Ta15NbV2Mo6Ir12 (R3) by ML-r²SCAN -> density of states at the Fermi energy 0.48 per eV per atom
Fr2LiScF6 (Fm-3m) by ML-HSE06 -> estimated band gap in the presence of spin-orbit coupling 8.6 eV
ScH2I (R-3m) by ML-r2SCAN with spin–orbit coupling -> VB spin splitting 0.0 meV
BaCuVS3 (Cmcm), neutral sulfur monovacancy by ML-r²SCAN -> net magnetic moment of the vacancy supercell relative to the pristine supercell 1.77 μ_B
TmNi2ScO5 (Cmcm) by ML-r2SCAN+U (remark: 4f moments left out) -> maximum on-site magnetic moment 1.7 μ_B
BaLa2SnO2 (Pmmn) by ML-r²SCAN -> net spin moment 0.00 μB/atom
zircon-type ZrSiO4(100) on a cation-ordered rock-salt Li3NbO4(110) substrate by ML-r2SCAN+rVV10 -> shortest film–substrate distance 1.9 Å
a-Al13.7B13.7Si12.9O44.7N14.9 by ML-r2SCAN+rVV10 (remark: a learned potential made the glass) -> mean cationic coordination number ⟨CN⟩ 3.8